# Neural-network predictions for real and hypothetical materials

AgPtLa2 (Amm2) by ML-r²SCAN -> resistivity–mean free path product (ρλ) 13.7 ×10⁻¹⁶ Ω m²
Fe2Sc2Ge2C (C2/m) by ML-r²SCAN -> resistivity–mean free path product (ρλ) 32.2 ×10⁻¹⁶ Ω m²
SnAl5SrBa4 (P-6m2) by ML-r²SCAN -> resistivity–mean free path product (ρλ) 52.3 ×10⁻¹⁶ Ω m²
Ru2CsSb2 (I4/mmm) by ML-r²SCAN -> resistivity–mean free path product (ρλ) 25.6 ×10⁻¹⁶ Ω m²
NiLiCs2Br6 (P-3m1) by ML-r2SCAN+U+rVV10 -> resistivity–mean free path product (ρλ) 96 ×10⁻¹⁶ Ω m²
Si2Ni5Cu (I4/mmm) by ML-r²SCAN -> resistivity–mean free path product (ρλ) 14.7 ×10⁻¹⁶ Ω m²
Ca3GaAlZn2 (Imm2) by ML-r²SCAN -> resistivity–mean free path product (ρλ) 21.2 ×10⁻¹⁶ Ω m²
SnCuAs (Cm) by ML-r2SCAN+rVV10 -> resistivity–mean free path product (ρλ) 49.7 ×10⁻¹⁶ Ω m²
Mn4YSi4 (I4/m) by ML-r²SCAN -> resistivity–mean free path product (ρλ) 31.1 ×10⁻¹⁶ Ω m²
Rh2Sr13 (P-1) by ML-r²SCAN -> resistivity–mean free path product (ρλ) 44.7 ×10⁻¹⁶ Ω m²
IrCa2C (Immm) by ML-r2SCAN+rVV10 -> resistivity–mean free path product (ρλ) 16.6 ×10⁻¹⁶ Ω m²
ZnPdIr2Sc4 (R-3m) by ML-r²SCAN -> resistivity–mean free path product (ρλ) 13.3 ×10⁻¹⁶ Ω m²
La2OAu4Ge3 (P-4m2) by ML-r²SCAN -> resistivity–mean free path product (ρλ) 20.6 ×10⁻¹⁶ Ω m²
W2Cu2Yb (I4/mmm) by ML-r²SCAN -> resistivity–mean free path product (ρλ) 12.8 ×10⁻¹⁶ Ω m²
Sn4Ca2O (Fd-3m) by ML-r²SCAN -> resistivity–mean free path product (ρλ) 37.3 ×10⁻¹⁶ Ω m²
La3Cu4Zn4 (Immm) by ML-r²SCAN -> resistivity–mean free path product (ρλ) 14.6 ×10⁻¹⁶ Ω m²
MnTi2Ge (P42/mmc) by ML-r²SCAN -> resistivity–mean free path product (ρλ) 17.3 ×10⁻¹⁶ Ω m²
La4N3Se (R-3m) by ML-r²SCAN -> resistivity–mean free path product (ρλ) 34.6 ×10⁻¹⁶ Ω m²
GaMoZn4 (F-43m) by ML-r²SCAN -> resistivity–mean free path product (ρλ) 19.7 ×10⁻¹⁶ Ω m²
PdSnZn2Sr (P4/nmm) by ML-r²SCAN -> resistivity–mean free path product (ρλ) 16.5 ×10⁻¹⁶ Ω m²
OMn4P4 (P2/c) by ML-r²SCAN -> resistivity–mean free path product (ρλ) 41.5 ×10⁻¹⁶ Ω m²
Ga6Y2Ca (P4/mmm) by ML-r²SCAN -> resistivity–mean free path product (ρλ) 16.9 ×10⁻¹⁶ Ω m²
PtY4Se3 (Cmcm) by ML-r²SCAN -> resistivity–mean free path product (ρλ) 26.7 ×10⁻¹⁶ Ω m²
RuCoScN (P4/nmm) by ML-r²SCAN -> resistivity–mean free path product (ρλ) 15.3 ×10⁻¹⁶ Ω m²
Sc3In2Si6P4Rh5 (I4mm) by ML-r²SCAN -> resistivity–mean free path product (ρλ) 27.8 ×10⁻¹⁶ Ω m²
Ir2BaB2 (I4/mmm) by ML-r2SCAN+rVV10 -> resistivity–mean free path product (ρλ) 30.4 ×10⁻¹⁶ Ω m²
YSc3Ba4 (P4/mmm) by ML-r²SCAN -> resistivity–mean free path product (ρλ) 41.2 ×10⁻¹⁶ Ω m²
Pt2Mg6O (P21/c) by ML-r²SCAN -> resistivity–mean free path product (ρλ) 20.2 ×10⁻¹⁶ Ω m²
Rh4Co (I4/m) by ML-r²SCAN -> resistivity–mean free path product (ρλ) 8.0 ×10⁻¹⁶ Ω m²
Au6GaZr (C2/m) by ML-r²SCAN -> resistivity–mean free path product (ρλ) 19.9 ×10⁻¹⁶ Ω m²
Sr2AmPt3As4 (P-4m2) by ML-r²SCAN -> resistivity–mean free path product (ρλ) 30.0 ×10⁻¹⁶ Ω m²
Pt2ReZn4MgHf4Sr (P2/m) by ML-r²SCAN -> resistivity–mean free path product (ρλ) 22.2 ×10⁻¹⁶ Ω m²